Surrogate-model predictions

Compound & Case & Method & Result \\
\hline
wurtzite ZnO & arsenic–carbon defect pair (As$_{\mathrm{Zn}}$–C$_{\mathrm{O}}$) & estimated HSE & binding energy (positive if they attract) (As_Zn(+1) + C_O(0) → As_Zn–C_O(+1)) 1.92 eV \\
B3 AlAs & tantalum–beryllium defect pair (Ta$_{\mathrm{Al}}$–Be$_{\mathrm{i}}$) & ML-predicted HSE & binding energy (positive if they attract) (Ta_Al(0) + Be_i(0) → Ta_Al–Be_i(0)) 0.59 eV \\